Estimates, from a fitted model

Columns: ML-estimated band gap [electron volts]; ML-estimated rigidity [GPa]
Co1.84Ni0.16Te3O8 (C2/c) = 3.51, 24.7
InAs0.04Sb0.96 = 0.17, 22.3
SnS1.9Se0.1 = 2.06, 21.2
CaSnHgS4 = 2.49, 18.2
RbNdTa2O7 = 3.89, 61
Mg2YInTe5 = 1.34, 17.2
Cs3Sb0.36Bi1.64Cl9 = 2.96, 7.5
CuCSNCl0.024Br0.016 = 3.86, 15.0
La2BaGeS5 (I4/mcm) = 2.42, 30.1
BaSiGa2Se6 = 2.82, 20.0
Al2Ag2Bi2Cl8O3 = 2.93, 9.9